# A fitted model's guesses for known or invented materials (not first-principles results)

[ML-r²SCAN] CoHfSn (P-62m): formation enthalpy = -0.3 eV atom⁻¹
[ML-r²SCAN with HSE06 band edges] B5O12Tm3 (Pmna), substitutional silicon on the boron site (Si_B) (remark: further charges may be stable; 4f levels left out): charge-state transition level (-1/0) referenced to the VBM = 6.5 eV